Machine-learning estimates, not calculations

Compound  Functional  Remark  W_sep [J/m2]
VN(100)/TiAl(110) interface  ML-estimated r2SCAN+rVV10  -  3.14
TiRu(110)/TiO2(100) (P42/mnm) interface  ML-estimated r2SCAN+rVV10  this method failed a lab check: work of separation  2.12
Au(111) on CoSi2(110) (fluorite structure)  ML-estimated r2SCAN+rVV10  this method has passed no lab check, and failed one on pairs that react  2.52
HfO2(001) (Pbca)/KI(100) interface  ML-estimated r2SCAN+rVV10  -  0.46
P-3m1 Sc2C(0001) on Pnma TlAgTe(001)  ML-estimated r2SCAN+rVV10  this method failed a lab check: work of separation  1.91
Fm-3m NbN(100) on P-3m1 Ni2In3(10-10)  ML-estimated r2SCAN+rVV10  -  1.73
Cu(100)/YIr2(111) interface  ML-estimated r2SCAN+rVV10  -  3.08
Fm-3m Al(111) on I4/mmm K2MgH4(001)  ML-estimated r2SCAN+rVV10  this method failed a lab check: work of separation  0.3
Sr3SnO(100)/MgAu(100) interface  ML-estimated r2SCAN+rVV10  -  1.74
LaS(100)/PdTe2(0001) interface  ML-estimated r2SCAN+rVV10  -  1.38
ZrSi2(010)/NbSe3(001) interface  ML-estimated r2SCAN+rVV10  -  2.05
I4/mcm Co2B(110) on Pnma SnSe(100)  ML-estimated r2SCAN+rVV10  this method failed a lab check: work of separation  2.14